ML-r2SCAN meta-GGA gives MgSnTeO6 (C2221) (at 300 K) an isotopically pure lattice thermal conductivity of 10 W/(m K). ML-r2SCAN meta-GGA gives Y6UO12 (No. 148) (300 K) an isotopically pure lattice thermal conductivity of 5 W/(m K). ML-r2SCAN+rVV10 predicts that GeSeO (P21/c) (at 300 K) has an isotopically pure lattice thermal conductivity of 2.4 W/(m K). ML-r2SCAN meta-GGA gives RbLuSn2Pd4S26 (C2/c) a mean lattice thermal conductivity with one isotope of each element at 300 K by the Boltzmann equation in r2SCAN of 0.6 W/(m K). ML-r2SCAN meta-GGA predicts that LuSnF7 (No. 14) (300 K) has an isotopically pure lattice thermal conductivity of 2.3 W/(m K). ML-r2SCAN+U predicts that YBiMo2O6 (No. 146) (300 K) has an isotopically pure lattice thermal conductivity of 5 W/(m K). ML-r2SCAN+rVV10 gives YAg3BSbS6 (No. 42) (300 K) an isotopically pure lattice thermal conductivity of 0.5 W/(m K). ML-r2SCAN meta-GGA predicts that SnRuIrO6 (No. 15) (300 K) has an isotopically pure lattice thermal conductivity of 19 W/(m K). ML-r2SCAN+U gives LaRhTeO6 (P312) (at 300 K) an isotopically pure lattice thermal conductivity of 8 W/(m K). ML-r2SCAN meta-GGA gives SrCo2O4 (No. 62) a mean lattice thermal conductivity with one isotope of each element at 300 K by the Boltzmann equation in r2SCAN of 25 W/(m K). ML-r2SCAN meta-GGA gives NaMgSi2O7 (C2) (at 300 K) an isotopically pure lattice thermal conductivity of 3.2 W/(m K). ML-r2SCAN+rVV10 gives CaAuScS3 (No. 63) (temperature: 300) a mean lattice thermal conductivity with one isotope of each element at 300 K by the Boltzmann equation in r2SCAN of 1.4 W/(m K). ML-r2SCAN meta-GGA gives K3Th3BSbAs5 (No. 33) (300 K) an isotopically pure lattice thermal conductivity of 1.4 W/(m K). ML-r2SCAN meta-GGA predicts that CuSnF6 (No. 2) (300 K) has an isotopically pure lattice thermal conductivity of 4 W/(m K). ML-r2SCAN+U gives Na4Fe3Re2W6O21 (No. 14) (300 K) an isotopically pure lattice thermal conductivity of 5 W/(m K). ML-r2SCAN+U gives Na8ZnCo4F18 (No. 4) (300 K) an isotopically pure lattice thermal conductivity of 1.5 W/(m K). ML-r2SCAN meta-GGA predicts that B4SnO8 (No. 12) (300 K) has an isotopically pure lattice thermal conductivity of 23 W/(m K). ML-r2SCAN+U gives CuFeO3 (C2/m) (at 300 K) an isotopically pure lattice thermal conductivity of 18 W/(m K). ML-r2SCAN meta-GGA gives CuZn2YTe4 (No. 121) a mean lattice thermal conductivity with one isotope of each element at 300 K by the Boltzmann equation in r2SCAN of 2.2 W/(m K). ML-r2SCAN meta-GGA predicts that KLiZrS3 (No. 218) (temperature: 300) has a mean lattice thermal conductivity with one isotope of each element at 300 K by the Boltzmann equation in r2SCAN of 1.9 W/(m K). ML-r2SCAN+rVV10 predicts that Mg2In3P3S14 (No. 1) (300 K) has an isotopically pure lattice thermal conductivity of 2.1 W/(m K). ML-r2SCAN+rVV10 gives In15Ga4As19 (C2) a mean lattice thermal conductivity with one isotope of each element at 300 K by the Boltzmann equation in r2SCAN of 12 W/(m K). ML-r2SCAN+rVV10 gives Cs2S2 (No. 71) (temperature: 300) a mean lattice thermal conductivity with one isotope of each element at 300 K by the Boltzmann equation in r2SCAN of 0.9 W/(m K). ML-r2SCAN meta-GGA predicts that RbVO2 (R-3m) (temperature: 300) has a mean lattice thermal conductivity with one isotope of each element at 300 K by the Boltzmann equation in r2SCAN of 10 W/(m K).